These notes report only estimates from a machine-learned model of what the named methods would give, not calculations or measurements. Some random noise has been added.

The surrogate r2SCAN data give the dopant segregation energy (positive if the dopant prefers the semiconductor interior to every interface site) for an interface between amorphous Lu0.8Nb0.2O1.7 and Ge(001) containing Cl at an interstitial site (remark: an idealized interface; a learned potential made the glass) as -3.6 eV.
Applied to Sb at a site normally held by Si at an interface site in the PdSn3/Si(110) stack (remark: an idealized interface), surrogate r2SCAN gives the segregation energy (negative when the best interface site is more stable than a site inside the semiconductor) as about -1.5 eV.
Surrogate r2SCAN | Bi substituting for Si at the interface that Si(110) forms with YAu (remark: an idealized interface) | segregation energy (minimum dopant energy over interface sites minus its energy within the semiconductor) | -1.98 eV
What does surrogate r2SCAN give for the energy of segregation (dopant at the optimal interface site minus dopant in the semiconductor) of Co at an interstitial site at the interface of LaNi3 on Si(111) (remark: an idealized interface)? about -1.73 eV.
In the case of the Cr/Si(111) interface with Mn at an interstitial site (remark: an idealized interface), the interface segregation energy (referenced to the dopant inside the semiconductor, negative if the best interface site attracts it) from surrogate r2SCAN is -3.4 eV.
Our surrogate r2SCAN estimate of the segregation energy (final minus initial energy as the dopant leaves the semiconductor interior for the best interface site) for an extra Cr atom between lattice sites in the interfacial region of Ca (fcc)/Si(110) (remark: an idealized interface) is -1.1 eV.
What does surrogate r2SCAN give for the best-site segregation energy (interface minus semiconductor interior) of C substituting for Si where Zn meets Si(110) (remark: an idealized interface)? -0.6 eV.
For an extra Sc atom between lattice sites located at the Si(110)/ScNi2Ga boundary (remark: an idealized interface), the segregation energy per dopant atom at the surrogate r2SCAN level of theory is -2.4 eV.
For a single C interstitial sitting between the Zr5Ge3 film and the Si(110) surface (remark: an idealized interface), surrogate r2SCAN gives the interfacial dopant segregation energy as about -2.7 eV.
Surrogate r2SCAN puts the interface segregation energy (lowest-energy interface site minus semiconductor bulk site) for In at a site normally held by Si placed at the K-on-Si(111) interface (remark: an idealized interface) at -1.26 eV.
